Estimated by a model fitted to DFT

V3S(101) on a CoGe(100) substrate was studied in estimated r2SCAN+rVV10, where its interface separation energy equals 3.3 J/m^2.
La(001)/Ta2C(0001) (anti-CdI2 type) was studied in estimated r2SCAN+rVV10 (remark: this method has passed no lab check, and failed one on pairs that react), where its work of interfacial separation per unit area equals 2.95 J/m^2.
YCu5(11-21) on a Pd(111) substrate was studied in estimated r2SCAN+rVV10, where its interface separation energy equals 4.12 J/m^2.
Within estimated r2SCAN+rVV10, MoN(10-10) on a NdS(100) substrate is found to have an interface separation energy of 2.18 J/m^2.
Within estimated r2SCAN+rVV10, Be(0001) on YB6(111) (calcium hexaboride structure) (remark: this method has passed no lab check, and failed one on pairs that react) is found to have a work of interfacial separation per unit area of 2.44 J/m^2.
Within estimated r2SCAN+rVV10, C2/m BaBiO3(10-1) on P3121 Te(10-10) is found to have an interface separation energy of 0.7 J/m^2.
Within estimated r2SCAN+rVV10, AlSb(110) on a CdSnAs2(101) substrate is found to have an interface separation energy of 0.84 J/m^2.
Sn(100)/YSi(010) (CrB type) was studied in estimated r2SCAN+rVV10 (remark: this method has passed no lab check, and failed one on pairs that react), where its work of interfacial separation per unit area equals 1.75 J/m^2.